Calculated results with some random noise added

Within approximate HSE06 hybrid DFT, the hafnium–nitrogen complex (Hf_Al–N_O) in θ-Al2O3 (C2/m) is found to have a transition level above valence band (+2/+1) of 0.22 eV.
Within approximate HSE06 hybrid DFT, the silicon–tungsten complex (Si_Hf–W_Hf) in m-HfO2 is found to have a transition level above valence band (0/-1) of 4.34 eV.